ML estimates:

* cubic VRh6InB (No. 216): ML-r²SCAN formation energy -0.4 eV/atom
* rhombohedral LiScZn17 (No. 160): ML-r2SCAN+rVV10 plasma frequency 4.4 eV
* triclinic Sr2CoIrO6 (No. 2): ML-r2SCAN+U shear modulus 47 GPa
* rhombohedral BOF (No. 148), N incorporated on the O sublattice (N_O): ML-r2SCAN with HSE06 band edges (remark: further charges may be stable) transition level above valence band (+1/0) 1.5 eV